Approximate values from a learned model (not first-principles results).

ML-r²SCAN run on Ba7Ca2Mg2V2O16 [P-3m1] finished: hole Fröhlich coupling constant = 5.2
ML-r²SCAN run on Ag1 Au1 Ca3 O6 Sr1 [No. 81], T = 300 K finished: τ_median of heat-conducting phonons = 5.3 ps
ML-r²SCAN run on Ca2 Fe5 Mn5 Sb4 [No. 65] finished: average sound velocity = 2.77 km/s
ML-r²SCAN run on La4Mg3Fe2 [P2/m] finished: ρλ along the worst axis = 41.7 ×10⁻¹⁶ Ω m²
ML-r2SCAN+rVV10 run on C1 P2 Sb2 [No. 164] finished: longitudinal elastic wave velocity (vl) = 3.82 km/s
ML-r2SCAN + spin-orbit coupling run on Mg1 O7 Pd3 [No. 2] finished: valence-band spin-splitting constant = 0.0000 eV Å
ML-r2SCAN+rVV10 run on C15H9BrClN2O3Re [P-1] finished: electron density-of-states effective mass = 7.3 m₀
ML-r2SCAN+rVV10 and r2SCAN run on RhSeCl [Pnma] finished: polaron binding energy E_pol (electron) = 9 meV
ML-r²SCAN run on Al3 Ga1 Sc2 [No. 123] finished: D(EF) = 0.413 per eV per atom
ML-r2SCAN+rVV10 run on Br9 Cl4 Cs3 Li1 Rh3 [No. 1] finished: cohesive energy of the solid = 3.24 eV per atom
ML-r²SCAN run on Ag3 Np1 [No. 221] finished: electronic DOS at the Fermi energy = 0.415 per eV per atom
ML-r²SCAN run on Rh6MgZn2 [Immm] finished: ρλ along the worst axis = 20.7 ×10⁻¹⁶ Ω m²
ML-r2SCAN shifted to the HSE06 gap run on F6 Mg1 Tl3 [No. 14] finished: refractive index at a wavelength of 589 nm = 1.86
ML-r2SCAN+rVV10 run on Al1 Ga7 S1 Se8 Te1 [No. 7] finished: splitting of the top two valence bands = 0.010 eV
ML-r²SCAN run on Ag6 Ga5 [No. 155] finished: ρλ along the worst axis = 16.5 ×10⁻¹⁶ Ω m²
ML-r²SCAN run on Sr3Sn2O7 [Cmcm] finished: mh* along c = 2.96 m₀
ML-r2SCAN and PBEsol+U run on Al2 Cr3 Cu1 Te8 [No. 160] finished: maximum piezoelectric energy-harvesting figure of merit (FOM) = 0.13 GPa
ML-r2SCAN+rVV10 run on C28H36S2 [No. 2] finished: band gap pressure coefficient = -87 meV/GPa
ML-r²SCAN run on Ge2 Ir2 Li1 Sn1 [No. 194] finished: Young's modulus (Y) = 160 GPa
ML-r2SCAN+U run on Na4GaCr3O8 [R-3m] finished: magnetisation μ0M = 0.005 T
ML-r²SCAN run on WMgSnO4 [P21] finished: vibrational free energy at 600 K = -57 meV/atom
ML-r2SCAN shifted to the HSE06 gap run on Nb2TiRuSb2 [Pm] finished: direct-transition absorption onset at α = 10 × 10⁴ cm⁻¹ = 2.05 eV
ML-r²SCAN run on O4 Se1 Y2 Zr1 [No. 57] finished: κL,min = 1.18 W/mK
ML-r²SCAN run on Ge1 Mo5 Nb6 [No. 71] finished: Fermi-level density of states g(EF) in the presence of SOC = 0.541 per eV per atom